# Machine-learning estimates (not calculations)

ML-r2SCAN meta-GGA run on Na2TiW3O12 [R-3m, No. 166] finished: r2SCAN gap without the coupling = 2.82 eV
ML-r2SCAN meta-GGA run on ordered ScIn0.125Ga0.875O3 [Pm-3m, No. 221] finished: r2SCAN gap without the coupling = 3.80 eV